Estimates for ideal, clean interfaces

tetragonal TaMoN (001)/trigonal CaIr₂P₂ (101̄0) interface
functional: estimated r²SCAN+rVV10
remark: this method failed a lab check: work of separation
W_sep: 1.5 J/m^2

monoclinic Ni₃Sn₄ (001)/cubic Mg₂Sn (111) interface
functional: estimated r²SCAN+rVV10
remark: this method failed a lab check: work of separation
W_sep: 1.11 J/m^2

bcc K (110)/cubic PbS (110) interface
functional: estimated r²SCAN+rVV10
remark: this method failed a lab check: work of separation
W_sep: 0.78 J/m^2

tetragonal ThOTe (001)/hexagonal MoSe₂ (0001) interface
functional: estimated r²SCAN+rVV10
W_sep: 0.29 J/m^2